Machine-learned estimates follow: all values approximate what the named method would give, and none is a calculation or measurement. Some random noise has been added.

For rhenium(0001) in contact with zinc oxide (10-10) (wurtzite type) across an interface containing 0.93 ML of oxygen (remark: not checked against measurements), ML-r2SCAN meta-GGA gives the relaxed work of separation (impurity left on the energetically preferred surface) as 0.3 J m⁻².
Method: ML-r²SCAN+rVV10; property: relaxed interfacial work of separation; structure: the copper(001)/hafnium silicate (101) (zircon type) boundary decorated with chlorine at a coverage of 0.17 ML (remark: this method failed a lab check: a work of adhesion's change between two substrates); value: about 0.61 J m⁻².
The predicted interstitial trapping energy (energy before capture minus energy after, neutral charge states throughout) for interstitial iron added to a complex of one vacancy and three Bi on adjoining lattice sites in Ge, using ML-HSE06 hybrid DFT, is 1.00 eV.
Note on cobalt at an interstitial site at the silicon(001) face beneath a layer of a-Si0.7Ge0.3O2 (remark: an idealized interface; a learned potential made the glass): segregation energy (minimum dopant energy over interface sites minus its energy within the semiconductor) with ML-r2SCAN meta-GGA is -0.5 eV.
Result for the gallium(010)/Ta-terminated tantalum nitride (10-11) (tungsten carbide structure) boundary decorated with hydrogen at a dose of 3.7e14 cm^-2 (remark: this method has passed no lab check, and failed one on pairs that react), ML-r²SCAN+rVV10 level, work of separation after relaxation: about 2.3 J m⁻².
For the segregation energy for a single gold interstitial sitting between the Pt2Ge (Fe2P type) film and the silicon(111) surface (remark: an idealized interface), the ML-r2SCAN meta-GGA value is -1.8 eV.
For pentatitanium trisilicide on germanium(001) with one molybdenum atom in an interstitial position at the interface (remark: an idealized interface), the solute segregation energy (energy with the dopant at its preferred interface site less that with it in the semiconductor) expected from ML-r2SCAN meta-GGA is -3.6 eV.
For reference, the ML-HSE06 hybrid DFT trapping energy (energy released when the neutral cluster binds one more neutral interstitial) for a single nitrogen interstitial bound to a vacancy whose nearest neighbours include four Sn in diamond-cubic germanium is 3.2 eV.
Density functional theory with ML-r²SCAN+rVV10 puts the relaxed work of separation for cadmium(0001) bonded to B-terminated ditantalum boride (001) (CuAl2 type) with 11.0 atoms/nm² of silicon in between (remark: this method has passed no lab check, and failed one on pairs that react) at 1.1 J m⁻².
